La2Pd3CuSi4 (R3m); ML-r2SCAN meta-GGA; intraband plasma frequency: 4.8 eV
Ba2PdIn (R3m); ML-r2SCAN meta-GGA; intraband plasma frequency: 2.9 eV
TiSrGe2 (P2_1/m); ML-r2SCAN meta-GGA; intraband plasma frequency: 2.3 eV
Ir4La3Ge4 (Immm); ML-r2SCAN meta-GGA; intraband plasma frequency: 2.9 eV
W3MoAg15Ni5V16 (P4/mmm); ML-r2SCAN meta-GGA; intraband plasma frequency: 2.9 eV
Ce2Nb5Sn2B7 (Cmmm); ML-r2SCAN meta-GGA; intraband plasma frequency: 2.5 eV
CoSi2SnRu (P4/mbm); ML-r2SCAN meta-GGA; intraband plasma frequency: 4.3 eV
ZrMn14ZnBi7Te9 (P4/mmm); ML-r2SCAN meta-GGA; intraband plasma frequency: 2.2 eV